Pnma TiSi(001) on Pnma GeSe(100) was studied in ML-r²SCAN+rVV10 (remark: this method failed a lab check), where its work of separation (WoS) equals 1.20 J/m2.